These calculated values have been blurred a little, so none is exact.

When the Se-on-Si substitution with 5 Ti and 3 Si neighbours in the film of the a-Ti0.50Si0.50-on-Si contact (site 12, sample 24) is treated with approximate r2SCAN (VASP, relaxed), the shift of the electron barrier is about 0.0 eV.
With approximate HSE06 (Ansatz, unrelaxed), the shift of the electron barrier for B substituting for Si in plane 2 (site 2, 4 Si neighbors) at the a-Ti0.50Si0.50/Si interface, sample 10 is 0.58 eV.
Estimated shift of the electron barrier for a-Ti0.50Si0.50/Si (wide contact sample 5, dopant: P_Si, plane 3, site 4, NN: 4 Si) (approximate HSE06 (Ansatz, unrelaxed)): about -0.25 eV.
Density functional theory with approximate HSE06+SOC puts the shift of the electron barrier for In for Si in the film (site 1, with 6 Ti and 2 Si as neighbours) at a contact of amorphous Ti0.50Si0.50 on Si, sample 11 at about 0.09 eV.
With approximate HSE06+SOC, the shift of the electron barrier for substitutional Sn on Si site 2 (1 Zr and 4 Si neighbors) in layer 2 of the a-Zr0.50Si0.50/Si interface (sample 2) is about -0.2 eV.
With the approximate r2SCAN (Ansatz, on VASP's structure) functional, the shift of the electron barrier for As for Si in plane 4 (site 1, with 4 Si as neighbours) at a contact of amorphous Mo0.33Si0.67 on Si, sample 1 works out to about -0.60 eV.
For substitutional Sn on Si site 1 (3 Ti and 3 Si neighbors) in layer 1 of the a-Ti0.50Si0.50/Si interface (sample 7), the approximate HSE06+SOC shift of the electron barrier is about 0.04 eV.
The approximate HSE06+SOC data give the shift of the electron barrier for Sn in a void of the film (site 2, with 2 Ti and 6 Si as neighbours) at a contact of amorphous Ti0.33Si0.67 on Si, sample 3 as -0.3 eV.
For reference, the approximate r2SCAN (VASP, relaxed, k points: 4) shift of the electron barrier for Al substituting for Ge in plane 2 at the interface of amorphous Ti0.33(Si,Ge)0.67 on Si0.5Ge0.5 (site 4, with 1 Ti, 3 Ge and 1 Si neighbors, sample 4) is 0.38 eV.
In the approximate HSE06 (VASP, unrelaxed) description of P replacing Si in atomic layer 3 of the interface between amorphous Ti0.50(Si,Ge)0.50 and Si0.5Ge0.5 (site 1, coordinated to 1 Ge and 3 Si, wide sample 10), the shift of the electron barrier is about -0.4 eV.
For the Se-for-Si substitution in layer 3 of a-Ti0.33(Si,Ge)0.67/Si0.5Ge0.5 interface sample 4 (site 1, NN: 3 Ge + 1 Si), the approximate r2SCAN (Ansatz, on VASP's structure, k points: 4) shift of the electron barrier is -0.5 eV.
The approximate HSE06+SOC shift of the electron barrier for In for Si in plane 1 (site 2, with 1 Ti, 1 Ge and 3 Si as neighbours) at a contact of amorphous Ti0.50(Si,Ge)0.50 on Si0.5Ge0.5, wide sample 9 is -0.1 eV.
